Rough figures, taken from calculations and perturbed at random

| Formula | Symmetry | System | Functional | Result |
|---|---|---|---|---|
| monoclinic hafnium oxide | No. 14 | point defect W$_{Hf}$ | approximate HSE06 | ε(0/-) − E$_{v}$ 5.03 eV |
| gallium nitride (GaN) | - | Cd$_{Ga}$–Ca$_{Ga}$ center | approximate HSE06 | ε(-/2-) − E$_{v}$ 1.37 eV |